Surrogate-model predictions

We ran estimated r2SCAN+rVV10 on R-3m B6P(10-11) on F-43m LuNiSb(110) and found that its interfacial work of separation is 3.3 J m⁻².